# Output of a DFT surrogate for known or invented materials

With ML-DFT (r2SCAN), we obtain for InAgSn in #186 an interband ε2 (5 eV) of 2.71.
With ML-DFT (r2SCAN), we obtain for Sc₄CuGa in #8 an interband ε2 (5 eV) of 6.64.
Calculations on LaRhSi in #62 with ML-DFT (r2SCAN) yield an interband ε2 (5 eV) of 9.1.
With ML-DFT (r2SCAN), we obtain for La₃Co₇B₂ in #12 an interband ε2 (5 eV) of 8.29.
Calculations on Sr₃MnGa₆Si₂Mo₃C₂ in #2 with ML-DFT (r2SCAN) yield an interband ε2 (5 eV) of 8.16.
With ML-DFT (r2SCAN), we obtain for YbSiAgGePt₃ in #44 an interband ε2 (5 eV) of 6.90.
With ML-DFT (r2SCAN), we obtain for TiMnRuSb in #216 an interband ε2 (5 eV) of 11.3.
With ML-DFT (r2SCAN), we obtain for Ti₃V₁₀Si₄B₁₈W₁₄ in #6 an interband ε2 (5 eV) of 13.0.
Calculations on Co₂Pd₂Pt in #71 with ML-DFT (r2SCAN) yield an interband ε2 (5 eV) of 5.40.
With ML-DFT (r2SCAN), we obtain for CoSi₂N₄ in #74 an interband ε2 (5 eV) of 4.49.
Calculations on LaAgGa3 in I-4m2 with ML-DFT (r2SCAN) yield an interband ε2 (5 eV) of 7.90.
Calculations on LiSmSi in P-62m with ML-DFT (r2SCAN) yield an interband ε2 (5 eV) of 7.46.
With ML-DFT (r2SCAN), we obtain for Hf₄Be₄Ga₂C₅ in #164 an interband ε2 (5 eV) of 9.5.
With ML-DFT (r2SCAN), we obtain for CeCo₂B₂C in #139 an interband ε2 (5 eV) of 6.50.
Calculations on DyCu₃Pt₉ in #155 with ML-DFT (r2SCAN) yield an interband ε2 (5 eV) of 6.18.
Calculations on SrPtTm in I41md with ML-r²SCAN+rVV10 yield an interband ε2 (5 eV) of 5.74.